formula & theory & remark & separation work [J/m^2] \\
\hline
bilayer SnPS3 & ML-r2SCAN+rVV10 & this method failed a lab check & 0.241 \\
bilayer CuCSO3F3 & ML-r2SCAN+rVV10 & this method failed a lab check & 0.150 \\
two-layer IrNiTe4 & ML-r2SCAN+rVV10 & this method failed a lab check & 0.747 \\
two-layer Cu3S2O6Cl2 & ML-r2SCAN+rVV10 & this method failed a lab check & 0.252 \\